1. In3SnGe2Mo3 (Pm, monoclinic): ML-r²SCAN σ_abs/V for a small spherical nanoparticle in water at λ = 700–1350 nm 3.65 μm²/μm³